Surrogate-model predictions

compound  theory  remark  work of separation [J/m2]
film of Nb3Si2(100) [P4/mbm] on Ca3PN(110) [Pm-3m]  estimated r2SCAN+rVV10  this method failed a lab check: work of separation  2
film of Nb3Ge(110) [Pm-3n] on Ag(111) [Fm-3m]  estimated r2SCAN+rVV10  -  2.6